Estimates for ideal, clean interfaces

Task: estimate the estimated r²SCAN+rVV10 result for NbN (100) [Fm-3m] on top of MgSe2 (100) [Pa-3] (remark: this method failed a lab check: work of separation).
Answer: work of separation (WoS) 1 J/m^2

Q: What does estimated r²SCAN+rVV10 give for Pd2Ge (11-21) [P-62m] on top of K3P (10-10) [P63/mmc] (remark: this method failed a lab check: work of separation)?
A: The work of separation (WoS) is 1 J/m^2.

Task: estimate the estimated r²SCAN+rVV10 result for WC (10-10) [P-6m2] on top of NaCl (100) [Fm-3m] (remark: this method failed a lab check: work of separation).
Answer: work of separation (WoS) 0.4 J/m^2

Task: estimate the estimated r²SCAN+rVV10 result for Ni(001) on NiSi(011) (MnP structure) (remark: this method has passed no lab check, and failed one on pairs that react).
Answer: interfacial cleavage energy 4.1 J/m^2

Q: What does estimated r²SCAN+rVV10 give for Y3Ge4 (001) [Cmcm] on top of MgAu (110) [Pm-3m]?
A: The work of separation (WoS) is 1.7 J/m^2.

Task: estimate the estimated r²SCAN+rVV10 result for Pnma Cr3C2(001) on Fddd TiGe2(111).
Answer: work of separation (WoS) 3.3 J/m^2

Q: What does estimated r²SCAN+rVV10 give for PrMg (110) [Pm-3m] on top of LaAlO3 (11-20) [R-3c] (remark: this method failed a lab check: work of separation)?
A: The work of separation (WoS) is 2 J/m^2.

Q: What does estimated r²SCAN+rVV10 give for Pb(111) on TiO2(101) (anatase structure) (remark: this method failed a lab check: a work of adhesion's change between two substrates)?
A: The interfacial cleavage energy is 0.4 J/m^2.

Q: What does estimated r²SCAN+rVV10 give for Mg (0001) [P63/mmc] on top of Cu3Al (001) [Pmmn]?
A: The work of separation (WoS) is 2.1 J/m^2.

Task: estimate the estimated r²SCAN+rVV10 result for NdGa2 (10-11) [P6/mmm] on top of ScRh3 (100) [Pm-3m].
Answer: work of separation (WoS) 4.2 J/m^2

Q: What does estimated r²SCAN+rVV10 give for Cr (110) on AlN (11−20) (remark: this method failed its lab check)?
A: The interfacial cleavage energy is 2.6 J/m^2.

Q: What does estimated r²SCAN+rVV10 give for TiGa3 (112) [I4/mmm] on top of YPt2 (110) [Fd-3m]?
A: The work of separation (WoS) is 3 J/m^2.

Q: What does estimated r²SCAN+rVV10 give for CuAu (101) on Si-terminated CoSi (111) (remark: this method has passed no lab check, and failed one on pairs that react)?
A: The interfacial cleavage energy is 2.9 J/m^2.

Q: What does estimated r²SCAN+rVV10 give for Fd-3m Ge(111) on Ibam Ba2ZnSb2(110)?
A: The work of separation (WoS) is 1 J/m^2.

Q: What does estimated r²SCAN+rVV10 give for Ti4O5 (001) [I4/m] on top of ScPdSb (110) [F-43m] (remark: this method failed a lab check: work of separation)?
A: The work of separation (WoS) is 1.8 J/m^2.

Q: What does estimated r²SCAN+rVV10 give for Ca4Bi2O (001) [I4/mmm] on top of Mg2Sn (110) [Fm-3m]?
A: The work of separation (WoS) is 0.9 J/m^2.

Q: What does estimated r²SCAN+rVV10 give for Im-3m Cr(110) on Fd-3m C(110) (remark: this method failed a lab check: work of separation)?
A: The work of separation (WoS) is 6 J/m^2.

Task: estimate the estimated r²SCAN+rVV10 result for Bi (0001) on O-terminated PdCoO2 (0001) (remark: this method has passed no lab check, and failed one on pairs that react).
Answer: interfacial cleavage energy 1.5 J/m^2